- LiAg$_{3}$Pt$_{2}$O$_{6}$ (space group C2/m): ML-HSE06 ion-clamped dielectric constant 6.33
- Sm2Zr2O5S2 (space group I4/mmm): ML-r2SCAN ion-clamped dielectric constant (r²SCAN) 5.02
- Hg12Te7SeF8 (space group P-1): ML-r2SCAN and r2SCAN+rVV10 ion-clamped dielectric constant 7.88
- MgAs$_{2}$O$_{6}$ (space group P$\bar{3}$1m): ML-HSE06 ion-clamped dielectric constant 3.34
- CaYAlTiO$_{6}$ (space group Pc): ML-r2SCAN ion-clamped dielectric constant (r²SCAN) 4.54
- Hg$_{4}$OS$_{3}$ (space group P3$_{1}$21): ML-r2SCAN ion-clamped dielectric constant (r²SCAN) 6.93
- tungsten difluoride dioxide (WO$_{2}$F$_{2}$) (space group P2$_{1}$/c): ML-r2SCAN and r2SCAN+rVV10 ion-clamped dielectric constant 3.36
- NaAgO$_{2}$ (space group C2/m): ML-r2SCAN+U and HSE06 ion-clamped dielectric constant 4.64
- Hg$_{3}$Mo$_{2}$O$_{9}$ (space group P2$_{1}$/m): ML-HSE06 ion-clamped dielectric constant 3.69
- Pb2Ta2O7 (space group Fd-3m): ML-HSE06 ion-clamped dielectric constant 5.77
- CaMo$_{2}$O$_{5}$(SeO$_{3}$)$_{2}$ (space group P$\bar{1}$): ML-r2SCAN and r2SCAN+rVV10 ion-clamped dielectric constant 4.03
- ordered Ba$_{1.5}$Sr$_{0.5}$MgGe$_{2}$O$_{7}$ (space group Iba2): ML-r2SCAN ion-clamped dielectric constant 3.22
- SrCaV$_{2}$O$_{7}$ (space group Pnma): ML-HSE06 ion-clamped dielectric constant 3.20
- ordered Cs$_{0.5}$Li$_{0.5}$Cl (space group P4/nmm): ML-r2SCAN and r2SCAN+rVV10 ion-clamped dielectric constant 2.60
- ZnHfN2 (space group Pna21): ML-r2SCAN ion-clamped dielectric constant 6.15
- MgSrMn$_{2}$O$_{6}$ (space group P6$_{3}$/mmc): ML-HSE06 ion-clamped dielectric constant 4.92
- ordered NaAl$_{0.5}$Ga$_{0.5}$S$_{2}$ (space group P$\bar{4}$m2): ML-r2SCAN ion-clamped dielectric constant 4.32
- Ca2MgBiSb (space group Cmc21): ML-HSE06 ion-clamped dielectric constant 9.9
- SrLa$_{2}$Cr$_{2}$GeO$_{9}$ (space group Cmmm): ML-HSE06 ion-clamped dielectric constant 4.58
- LaGdBi$_{2}$I$_{2}$O$_{5}$ (space group P4mm): ML-r2SCAN ion-clamped dielectric constant (r²SCAN) 5.99
- RhP$_{3}$O$_{9}$ (space group Cc): ML-HSE06, on the structure from r2SCAN+U ion-clamped dielectric constant 2.96
- TbPS (space group Pnma): ML-HSE06 ion-clamped dielectric constant 9.4
- Nd$_{2}$MgO$_{4}$ (space group Cmce): ML-r2SCAN+U and HSE06 ion-clamped dielectric constant 4.07
- cubic SmCu3Ga2Rh2O12 (space group Pn-3, No. 201): ML-r2SCAN ion-clamped dielectric constant (r²SCAN) 13.4
- C$_{2}$ONCl (space group P$\bar{1}$): ML-r2SCAN ion-clamped dielectric constant 2.77
- La$_{4}$Sc$_{3}$FeO$_{12}$ (space group Pban): ML-HSE06 ion-clamped dielectric constant 4.47
- Ca3AsN (space group Pca21): ML-r2SCAN ion-clamped dielectric constant 7.15
- Be$_{2}$Al$_{2}$O$_{5}$ (space group Pna2$_{1}$): ML-HSE06 ion-clamped dielectric constant 2.89
- molybdenum(VI) oxide (MoO$_{3}$) (space group P2$_{1}$/m): ML-HSE06 ion-clamped dielectric constant 4.59
- MgCdS2 (space group I-42d): ML-r2SCAN ion-clamped dielectric constant (r²SCAN) 4.52
- strontium metaniobate (SrNb$_{2}$O$_{6}$) (space group C2/m): ML-HSE06 ion-clamped dielectric constant 3.67
- La3BiO6 (space group R-3): ML-HSE06 ion-clamped dielectric constant 4.25